| formula | space group | system | functional | surface energy [J m-2] |
|---|---|---|---|---|
| CrFe15P64 | C2 | (001)-oriented surface | ML-r²SCAN | 1.35 |
| RbSbP2S6 | P2_1 | (101)-oriented surface | ML-r2SCAN+rVV10 | 0.24 |
| Fe3IrO | Cmcm | (130)-oriented surface | ML-r²SCAN | 1.57 |
| Bi3Se3Te | P6_3/m | (12-31)-oriented surface | ML-r²SCAN | 0.17 |